Estimates, from a fitted model

The ML-estimated characteristic Debye temperature of ISmSn takes the value 397 K.

The ML-estimated characteristic Debye temperature of Ba0.42Ni4Sb11.07Sn0.93 (Im-3) takes the value 243 K.

The ML-estimated characteristic Debye temperature of Ba0.92Pb0.08O takes the value 251 K.

The ML-estimated characteristic Debye temperature of Co5.6Ti1.4P4 takes the value 550 K.

The ML-estimated characteristic Debye temperature of CFe6Mo6 takes the value 484 K.

The ML-estimated characteristic Debye temperature of TaSe1.54Si0.46 (R3m) takes the value 236 K.

The ML-estimated characteristic Debye temperature of CoCrPd6 (Pm-3m) takes the value 319 K.

The ML-estimated characteristic Debye temperature of TmPdSi (Pnma) takes the value 275 K.

The ML-estimated characteristic Debye temperature of Ca3NaP3Zn takes the value 426 K.

The ML-estimated characteristic Debye temperature of Er0.9Gd0.1RhSi takes the value 321 K.

The ML-estimated characteristic Debye temperature of MnW2 (I4/mmm) takes the value 377 K.

The ML-estimated characteristic Debye temperature of Ni0.0125Co1.2375Ge takes the value 332 K.